{"formula": "bismuth manganese indium oxide BiMn2InO6", "sg": "R3", "xc": "ML-r²SCAN+U", "electron effective mass along c [m_e]": 1.20}
{"formula": "YHfN2", "sg": "I41/amd", "xc": "ML-r2SCAN", "density [g cm⁻³]": 9.6}
{"formula": "strontium aluminum bismuth oxide Sr39AlBi22O17", "sg": "Pm", "xc": "ML-r2SCAN", "density [g cm⁻³]": 6.07}
{"formula": "KRb2Hf9N6O6", "sg": "P63mc", "xc": "ML-r2SCAN", "mean atomic volume [Å3/atom]": 13.8}
{"formula": "CoAuBi6", "sg": "R-3", "xc": "ML-r²SCAN+rVV10", "width of the photon-energy range with hyperbolic dispersion [eV]": 0.000}
{"formula": "C4H4BrN2NaO3", "sg": "C2/c", "xc": "ML-r²SCAN+rVV10", "highest long-wavelength LO phonon frequency ω_LO [cm-1]": 3463}
{"formula": "Cs2KNpF6", "sg": "R-3m", "xc": "ML-r2SCAN", "electron DOS effective mass [m_e]": 0.42}
{"formula": "CrTiSe2", "sg": "P-3m1", "xc": "ML-r2SCAN", "intensity reflection coefficient at 633 nm [%]": 36.7}
{"formula": "barium manganese uranium oxide Ba2MnUO6", "sg": "P21/c", "xc": "ML-r²SCAN+U shifted to the HSE06 gap", "refractive index n (λ = 589 nm)": 2.16}
{"formula": "Rb2WSiN4", "sg": "F-43m", "xc": "ML-r²SCAN shifted to the HSE06 gap", "photon energy hν at the 1 per micron onset of direct absorption [eV]": 3.42}
{"formula": "CaZrSeO6", "sg": "P-31c", "xc": "ML-r2SCAN", "ΔE to next CB [eV]": 0.13}
{"formula": "Hf-Ni-Cu compound Hf4Ni3Cu", "sg": "I4/mmm", "xc": "ML-r2SCAN", "imaginary part of the interband dielectric function at 1.5 eV": 13.4}